Pd3Au2Bi (space group P-3m1), (0001) surface
functional: ML-r²SCAN
specific surface energy: 0.87 J/m2

Sc7AlO12 (space group Pmc21), (110) surface
functional: ML-GGA-PBEsol
specific surface energy: 1.22 J/m2